{"compound": "Be2LiKP2", "space_group": "P-3m1, trigonal", "method": "ML-r²SCAN", "energy of the next conduction band above the lowest one [eV]": 1.0}
{"compound": "PdCo3Zr2", "space_group": "P6_3/mmc, hexagonal", "method": "ML-r²SCAN", "ε″ (interband, 2 eV)": 28}
{"compound": "Ga3MnZr4", "space_group": "Pmm2, orthorhombic", "method": "ML-r²SCAN", "product of bulk resistivity and mean free path (ρ0λ) along the optimal axis [×10⁻¹⁶ Ω m²]": 13}
{"compound": "Hf3MgSe6", "space_group": "Cmce, orthorhombic", "method": "ML-r²SCAN+rVV10", "quasi-static Q_LSPR (−ε1/ε2) at 633 nm": 0.0}